Machine-learning estimates, not calculations

1. Pm-3n Nb3Sn(111) on F-43m AlP(111)A: estimated r²SCAN+rVV10 (remark: this method failed a lab check: work of separation) work of separation 3.1 J/m²